CdSe in P63mc, As on Se's site by ML-HSE (remark: further charges may be stable) -> transition level above valence band (0/-1) 0.7 eV
tetragonal ordered Mg<sub>0.8</sub>Cd<sub>0.2</sub>S in I-4m2, point defect P<sub>S</sub> by ML-r²SCAN with HSE06 band edges (remark: further charges may be stable) -> transition level above valence band (0/-1) 1.7 eV
rhombohedral indium monotelluride in R-3m, point defect N<sub>Te</sub> by ML-DD-RSH-CAM (remark: further charges may be stable) -> transition level above valence band (0/-1) 0.1 eV
tetragonal AgLi<sub>2</sub>PSe<sub>4</sub> in I-42m, point defect v<sub>Li</sub> by ML-HSE (remark: further charges may be stable) -> transition level above valence band (0/-1) 0.2 eV
monoclinic gallium oxide in C2/m, point defect Mg<sub>Ga</sub> by ML-r²SCAN (remark: further charges may be stable) -> transition level above valence band (0/-1) 1.1 eV
tetragonal AgZnInTe<sub>3</sub> in I-42d, point defect v<sub>Zn</sub> by ML-HSE (remark: further charges may be stable) -> transition level above valence band (0/-1) 0.1 eV
Cu2In2SeS3 in C2, H on S's site by ML-DD-RSH-CAM (remark: further charges may be stable) -> transition level above valence band (0/-1) 1.6 eV
PbSeS in P21/c, Se vacancy by ML-r²SCAN+rVV10 with HSE06 band edges (remark: further charges may be stable) -> transition level above valence band (0/-1) 0.7 eV